Machine-learning estimates, not calculations

estimated r2SCAN+rVV10 gives Pm-3m NbIr3(110) on Fm-3m Rh(100) a work of separation of 5.54 J/m2.